Neural-network predictions for real and hypothetical materials

At the ML-r²SCAN level, TaTe2 (P2/m) shows a phonon-limited resistivity at 300 K of 118 μΩ cm.
According to ML-r²SCAN, Mn9In6Ga2Bi (Pmma) has a phonon-limited resistivity at 300 K of 59 μΩ cm.
At the ML-r²SCAN level, Ta2Ni (P-31m) shows a phonon-limited resistivity at 300 K of 58 μΩ cm.
According to ML-PBEsol+SOC, CYN (P4/nmm) has a phonon-limited resistivity at 300 K of 26 μΩ cm.